Estimates, from a fitted model

For each compound: ML-estimated bulk modulus [GPa]; ML-estimated formation enthalpy [eV/atom]
Ta0.8Zr0.2C0.98 312 -0.8
LuBiO3 87 -2.5
Ba2ZnOsTe6 42.7 -0.8
CrInBr6 17.4 -1.0
orthorhombic ErFeWO6 (space group Pna2_1) 158 -2.6
Pt0.54Cu0.46O 183 -0.67
RuO(WO4) (space group C2/c) 105 -1.7
Gd7Cu3 43.8 -0.16
FeRu4 283 0.04
VGa3 111 -0.18
HfP2O7 100 -3.0
AgNbAlC 153 -0.31
Zr0.1Sc1.68F2.32 80 -3.3
monoclinic iridium trioxide (space group C2/m) 122 -0.60
YbGaCu 72 -0.44
Lu4MnCd 66 -0.21
Nd(PO2)3 (space group C2/c) 53 -2.7
LaYbNbS 70 -1.1
HoO2 178 -3.4
La6AlCrW3O21 142 -3.2
VPt5 259 -0.22
PbFe7O12 189 -1.6
Zr2Mo13Ru3 249 -0.08
In4Cu2O 76 -0.38